Learned estimates of DFT results:

compound	theory	remark	work of separation per unit area [J/m²]
rock-salt NaI(100)/ZrSi2-type HfGe2(010) junction	ML-r²SCAN+rVV10	this method failed a lab check	0.7